Estimates, from a fitted model

Cu₀.₇₄Ga₁.₂₆S₁.₉ / ML-estimated energy gap / 3.4 electronvolts
CoCl₃ / ML-estimated energy gap / 2.2 electronvolts
DyV₂Bi₀.₉₅Y₀.₀₅O₈ / ML-estimated energy gap / 2.5 electronvolts
CsSiPbO3F / ML-estimated energy gap / 4.9 electronvolts
Hf₀.₈Zr₀.₂SiO₄ / ML-estimated energy gap / 6.8 electronvolts
CdFe₄Te₅ / ML-estimated energy gap / 0.77 electronvolts
BaGaInO4 / ML-estimated energy gap / 3.8 electronvolts
K2Ta4O11 / ML-estimated energy gap / 4.0 electronvolts
K₂NaYbCl₆ / ML-estimated energy gap / 3.1 electronvolts
K₀.₉₉Cs₀.₀₁GaSe₂ / ML-estimated energy gap / 2.9 electronvolts
Ta₂Co₃.₈₈Mn₀.₁₂O₉ / ML-estimated energy gap / 3.0 electronvolts
La2Zr0.85Ce1.15O7 / ML-estimated energy gap / 0.57 electronvolts